Surrogate-model predictions

According to ML-r²SCAN+rVV10, the interface between Ta (110) and TiSi (210) (remark: this method has passed no lab check, and failed one on pairs that react) has a work of separation (WoS) of 4 J/m^2.

According to ML-r²SCAN+rVV10, Pm-3m LiTl(111) on Fm-3m HgPo(100) has a work of interfacial separation of 1.29 J/m^2.